Estimated by a model fitted to DFT

[estimated r²SCAN+rVV10] orthorhombic Cu2CdGeS4(010)/cubic Ar(111) interface: ideal work of separation (W_sep) = 0.15 J m⁻²
[estimated r²SCAN+rVV10] hexagonal Re(0001)/fluorite CaF2(110) interface (remark: this method failed a lab check: work of separation): ideal work of separation (W_sep) = 0.54 J m⁻²
[estimated r²SCAN+rVV10] fcc Cu(110)/rhombohedral Bi3Se4(0001) interface: ideal work of separation (W_sep) = 1.56 J m⁻²
[estimated r²SCAN+rVV10] cubic Fe(110)/cubic Sc2O3(110) interface (remark: this method failed a lab check: work of separation): ideal work of separation (W_sep) = 1.26 J m⁻²
[estimated r²SCAN+rVV10] cubic AcH2(111)/tetragonal CuAl2(110) interface: ideal work of separation (W_sep) = 1.66 J m⁻²
[estimated r²SCAN+rVV10] P63/mmc RhTe(10-10) on Pnma SrZnO2(001) (remark: this method failed a lab check: work of separation): ideal work of separation (W_sep) = 0.75 J m⁻²
[estimated r²SCAN+rVV10] AlB2-type YSi2(11-20)/hexagonal NbN(10-10) interface: ideal work of separation (W_sep) = 1.65 J m⁻²
[estimated r²SCAN+rVV10] P63/mmc Zn(0001) on Pm-3m MgAg(100): ideal work of separation (W_sep) = 1.59 J m⁻²
[estimated r²SCAN+rVV10] cubic NbO(100)/cubic SrZrO3(100) interface (remark: this method failed a lab check: work of separation): ideal work of separation (W_sep) = 3.12 J m⁻²
[estimated r²SCAN+rVV10] Pm-3m TiRe(111) on Pm-3m Ni3Si(111): ideal work of separation (W_sep) = 4.39 J m⁻²
[estimated r²SCAN+rVV10] β′-TaRu(101)/bcc Nb(110) interface: ideal work of separation (W_sep) = 4.66 J m⁻²
[estimated r²SCAN+rVV10] cubic Xe(111)/orthorhombic MgTi2O5(110) interface: ideal work of separation (W_sep) = 0.18 J m⁻²
[estimated r²SCAN+rVV10] tetragonal Co2B(211)/orthorhombic NbB(010) interface: ideal work of separation (W_sep) = 5.1 J m⁻²
[estimated r²SCAN+rVV10] cubic BAs(110)/A-type Nd2O3(0001) interface: ideal work of separation (W_sep) = 1.18 J m⁻²
[estimated r²SCAN+rVV10] rhombohedral B13C2(01-12)/orthorhombic LaCrO3(100) interface (remark: this method failed a lab check: work of separation): ideal work of separation (W_sep) = 3.25 J m⁻²
[estimated r²SCAN+rVV10] cubic Ni3Ge(110)/hexagonal ZnO(10-10) interface (remark: this method failed a lab check: work of separation): ideal work of separation (W_sep) = 2.18 J m⁻²